Machine-learning estimates, not calculations

4H-SiC, P on C's site next to a vacancy of C by ML-predicted HSE06 → energy released by the reaction P_C(+1) + v_C(0) → P_C–v_C(+1) 0.73 eV
α-GaN, nearest-neighbour pair of an interstitial Li atom and Te occupying one N site by surrogate HSE06 → binding energy (positive if they attract) (Fermi level at the conduction band's bottom) -0.18 eV
cubic BN, C_B-F_i complex by estimated HSE06 → pair binding energy for a Fermi level at the valence band's top -0.29 eV
α-quartz SiO2, Hf on Si's site next to Se on O's site by ML-predicted HSE06 → fixed-charge binding energy for Hf_Si(0) + Se_O(0) → Hf_Si–Se_O(0) 0.08 eV